# Output of a DFT surrogate for known or invented materials (not first-principles results)

Crystal  Theory  Remark  Formation energy per atom (ΔEf) [eV per atom]
amorphous Al54La28Si11Ta7 oxide  ML-DFT-r2SCAN  a learned potential made the glass  -3.30
amorphous germanium-antimony-tellurium-sulfur (13 at.% Ge, 4 at.% Sb, 51 at.% Te and 32 at.% S)  ML-r2SCAN+D3  a learned potential made the glass  -0.03
amorphous gallium-arsenic-selenium (4 at.% Ga, 18 at.% As and 78 at.% Se)  ML-r2SCAN+D3  a learned potential made the glass  -0.01
amorphous Mg24.5Ga13.6Ti5.7O56.2  ML-DFT-r2SCAN  a learned potential made the glass  -2.68
amorphous La21.2Si15.8Ti1.5O51N10.4  ML-DFT-r2SCAN  a learned potential made the glass  -3.07
amorphous Sr23.4Si20.8O37.4N18.4  ML-DFT-r2SCAN  a learned potential made the glass  -2.49
amorphous Si18.1Sr8.1Sc5.9Ti4.8O63  ML-DFT-r2SCAN  a learned potential made the glass  -3.19
amorphous Si31.3Al2.1Y2.1O55.4N9  ML-DFT-r2SCAN  a learned potential made the glass  -2.65
amorphous arsenic-tellurium-selenium (19 at.% As, 47 at.% Te and 34 at.% Se)  ML-r2SCAN+D3  a learned potential made the glass  0.07
amorphous Y46Ta32Mg22 oxide  ML-DFT-r2SCAN  a learned potential made the glass  -3.27
amorphous Ge13Si14Se73  ML-r2SCAN+D3  a learned potential made the glass  -0.23
amorphous gallium-germanium-selenium (32 at.% Ga, 24 at.% Ge and 44 at.% Se)  ML-r2SCAN+D3  a learned potential made the glass  -0.38
amorphous Y18.6Si15.3Ti2.6O63.6  ML-DFT-r2SCAN  a learned potential made the glass  -3.40
amorphous Sb86Y14 oxide  ML-DFT-r2SCAN  a learned potential made the glass  -1.99
amorphous selenium-sulfur (85 at.% Se and 15 at.% S)  ML-r2SCAN+D3  a learned potential made the glass  0.08
amorphous germanium-silicon-antimony-selenium (15 at.% Ge, 13 at.% Si, 11 at.% Sb and 61 at.% Se)  ML-r2SCAN+D3  a learned potential made the glass  -0.26
amorphous As7Ga4S46Te43  ML-r2SCAN+D3  a learned potential made the glass  0.01
amorphous germanium-arsenic-tellurium-selenium (19 at.% Ge, 15 at.% As, 26 at.% Te and 40 at.% Se)  ML-r2SCAN+D3  a learned potential made the glass  -0.04
amorphous Ge23.7Mg9.5Ti3.3O63.5  ML-DFT-r2SCAN  a learned potential made the glass  -2.37
amorphous germanium-silicon-arsenic-selenium (16 at.% Ge, 8 at.% Si, 8 at.% As and 68 at.% Se)  ML-r2SCAN+D3  a learned potential made the glass  -0.18
amorphous Al41.1Sc2.2O40.3N16.4  ML-DFT-r2SCAN  a learned potential made the glass  -2.53
amorphous La58Si32Ca10 oxynitride with 12% N  ML-DFT-r2SCAN  a learned potential made the glass  -3.19
amorphous Si29.6Mg5.6O64.8  ML-DFT-r2SCAN  a learned potential made the glass  -2.91
amorphous Si73Ti24La3 oxide  ML-DFT-r2SCAN  a learned potential made the glass  -2.97
amorphous Ga3Se7  ML-r2SCAN+D3  a learned potential made the glass  -0.39
amorphous Si67Ta33 oxynitride with 40% N  ML-DFT-r2SCAN  a learned potential made the glass  -2.07
amorphous Y20.7Si18.4O46.9N14  ML-DFT-r2SCAN  a learned potential made the glass  -2.94
amorphous arsenic-selenium (48 at.% As and 52 at.% Se)  ML-r2SCAN+D3  a learned potential made the glass  0.00
amorphous gallium-antimony-selenium-sulfur (12 at.% Ga, 17 at.% Sb, 61 at.% Se and 10 at.% S)  ML-r2SCAN+D3  a learned potential made the glass  -0.22
amorphous Sr54Ti23Si23 oxide  ML-DFT-r2SCAN  a learned potential made the glass  -3.22
amorphous Si50Mg27Y16Ti7 oxide  ML-DFT-r2SCAN  a learned potential made the glass  -3.09
amorphous silicon-tellurium-selenium (15 at.% Si, 77 at.% Te and 8 at.% Se)  ML-r2SCAN+D3  a learned potential made the glass  0.03